Machine-learning estimates, not calculations

θ-Al₂O₃, Mnᵢ diffusion, charge state +3 / ML-estimated r²SCAN / migration barrier 0.9 eV
rutile GeO₂, Bᵢ diffusion, charge state -1 / ML-predicted r²SCAN / migration barrier 1.47 eV
4H-SiC, Taᵢ diffusion, charge state +2 / estimated r²SCAN / migration barrier 2.17 eV